Approximate values: calculated results with some random noise added.

Turning to Si on C's site next to Sn on C's site in C (Fd-3m), the approximate DFT-HSE06 binding energy for neutral pair from neutral constituents (> 0 is attractive) amounts to -3.4 eV.
The approximate r²SCAN+rVV10 with HSE06 band edges data give the valence band discontinuity ΔE_v (positive if higher in MoS2) for monolayer PtSe2 stacked on monolayer MoS2 (remark: this method failed a lab check: barrier for holes) as about -0.2 eV.
For the binding energy for neutral pair from neutral constituents (> 0 is attractive) of a Sn substitutional on Hf complexed with an O self-interstitial (Sn_Hf–O_i) in baddeleyite-type HfO2, approximate DFT-HSE06 yields about -0.19 eV.
Next is monolayer GaSe on NiSi2(111), where approximate r²SCAN+rVV10 puts the unrelaxed work of adhesion at about 0.8 J/m^2.
With the approximate r²SCAN+rVV10 with HSE06 band edges functional, the conduction band discontinuity ΔE_c (positive if higher in Te3SeO8) for TlSbTe2(10-14) covered by Te3SeO8(001) works out to about 1.47 eV.
Method: approximate DFT-r2SCAN; property: energy of segregation to the interface from within In0.5Al0.5As; structure: As- or P-site S at the In0.5Al0.5As-on-InP(001) interface (1.43×10¹⁴ per cm²); value: about -0.03 eV.
We report the approximate DFT-r2SCAN upper limit of the migration energy for three-dimensional diffusion for F migration by the vacancy mechanism in GeO2 (P42/mnm, rutile, on O's site, paired with a vacancy of O, charge +3) (remark: The guest and the vacancy have formal charges of one sign, so they may repel, and be kept together only by the definition) as 2.35 eV.
For B substituting for Ge or Si at the Si0.5Ge0.5/Si(111) heterointerface (1.95×10¹⁴ per cm²) (remark: the alloy is an ordered stand-in), the segregation energy from bulk Si expected from approximate DFT-r2SCAN is about -0.2 eV.
Checked the approximate DFT-r2SCAN binding energy for (Cl_O-Si_Zn)[+3] formed from Cl_O[+1] + Si_Zn[+2] (> 0 is attractive) for a Cl substitutional on O complexed with a Si substitutional on Zn (ClO–SiZn) in zincite (ZnO) and got about -0.8 eV.
For V_Al-mediated Si_Al diffusion in fcc Al, we find the approximate DFT-r2SCAN vacancy formation energy to be 0.46 eV.
Approximate HSE06 with spin–orbit coupling | the junction between In0.3125Ga0.6875As0.75P0.25 and Ge on GaAs(110) (remark: this method failed a lab check: barrier for electrons) | conduction band discontinuity ΔE_c (positive if higher in Ge) | -0.02 eV
In approximate DFT-HSE06, the transition level ε(0/-2) measured down from the CBM associated with Ga on Si's site next to interstitial H in zinc-blende SiGe (F-43m, an ordered alloy) is about 0.0 eV.
With approximate r²SCAN+rVV10 with HSE06 band edges, the conduction band discontinuity ΔE_c (positive if higher in HfSeS) for HfSeS on HfSSe is about 0.11 eV.
Result for V_Ge-mediated Sc_Ge diffusion in rutile GeO2 (charge state -5) (remark: The guest and the vacancy have formal charges of one sign, so they may repel, and be kept together only by the definition), approximate DFT-HSE06 level, max. E_TS over solute jumps: 3.4 eV.
